All values below are estimates from a machine-learned model of what the named method would give, not calculations or measurements. Some random noise has been added.

The ML-HSE06 binding energy (energy released when two neutral defects form a neutral pair) for Bi substituting for O as a nearest neighbour of H on the O sublattice in quartz-type GeO2 is 0.62 eV.
The ML-HSE06 data give the defect-defect binding energy for a defect pair in Si (Fd-3m) with the Te-on-Si substitution next to one Ga atom in place of a host Si atom (remark: all defects neutral) as about 2.1 eV.
The entry for fluorite-type CdF2(111) coated with Pd(001), with S at a coverage of 1/2 ML at the boundary (remark: this method failed a lab check: a work of adhesion's change between two substrates) records the ML-r2SCAN+rVV10 work of separation (relaxed, with the impurity staying on whichever surface gives the lower energy) as about 0.45 J/m2.
The ML-HSE06 number for the complex binding energy (sum of the two neutral formation energies minus that of the neutral pair) of the 1NN complex of one Pt atom in place of a host Ge atom with interstitial N in SiGe, ordered as zinc blende (the real alloy is random) is 0.81 eV.
As for the first-neighbour pair formed by one Pd atom in an interstitial position and the Al-on-Ge substitution in SiGe (F-43m), the neutral-state binding energy with ML-HSE06 comes out at about 1.1 eV.
For the neutral-state binding energy for a complex of the Se-on-O substitution and Bi occupying one O site at nearest-neighbour separation in bixbyite In2O3, the ML-HSE06 value is 0.4 eV.
